Properties predicted by machine learning

ML-r2SCAN+U run on tricopper diborate (space group Pnnm, no. 58) finished: elastic stiffness constant C66 = 37 GPa
ML-r2SCAN run on V2RaO6 (space group P-31m, no. 162) finished: energy difference between the first and second conduction bands = 0.1 eV